Surrogate-model predictions

formula & symmetry & case & functional & migration barrier [eV] \\
\hline
SiC & F$\bar{4}$3m & Si-vacancy-assisted migration of Si-site W, 3C, triply positive & ML-predicted DFT (r2SCAN) & 5.41 \\
ZrO2 & P42/nmc & Ru migration by the interstitial mechanism, tetragonal, charge +3 & ML-estimated hybrid DFT (HSE06) & 2.48 \\